According to an ML model of a dielectric-dependent hybrid with spin–orbit coupling, a KSbO3/KTa0.5Nb0.5O3 heterostructure, coherently strained to (001)-oriented LaGaO3 (remark: this method failed a lab check) has a band offset CBM(KTa0.5Nb0.5O3) − CBM(KSbO3) of 2.17 eV.
According to ML-r2SCAN+U, CaRh4S8 (calcium rhodium sulfide) (#12) has an estimated band gap of 0.63 eV.
According to ML-r2SCAN+rVV10, Tl(0001) on Sr-ended SrHfO3(010) (orthorhombic perovskite structure) (remark: this method failed a lab check) has a W_sep of 0.57 J m⁻².
At the ML-r2SCAN level, Sb and Cu on each other's sites in CuSb (copper antimonide) (#221) (charge: 0) shows a total energy change on exchanging the positions of two nearby atoms of 1.42 eV.
According to ML-r2SCAN, an AuGa/3C-SiC(110) stack has an energy per unit interface area of 1.94 J m⁻².
According to ML-HSE06, Te_N in Zr3N4 (zirconium nitride) (#220) (remark: further charges may be stable) has a trap level Et − Ev (+/0) of 1.60 eV.
According to ML-HSE06, Na2 O12 P4 Pb1 (#82) has a high-frequency dielectric constant ε∞ of 2.60.
According to ML-r2SCAN, KVWO6 (potassium vanadium tungsten oxide) (#9) has a clamped-ion permittivity ε∞ computed with the r2SCAN functional of 4.64.
At the ML-r2SCAN level, the (0001) surface of Zr4Ga4C3 (P-3m1) shows an electron work function of 4.35 eV.
According to ML-r2SCAN, the (130) surface of K2MnS2 (Ibam) has a valence band maximum below the vacuum level of 2.65 eV.
At the ML-r2SCAN level, Ca10As2S7 (C2/m) shows a clamped-ion permittivity ε∞ computed with the r2SCAN functional of 5.45.
At the ML-HSE06 level, melt-quenched amorphous Si27Sb14Se37S22 (at.%) (remark: a learned potential made the glass) shows an estimated band gap (tail states excluded) of 2.59 eV.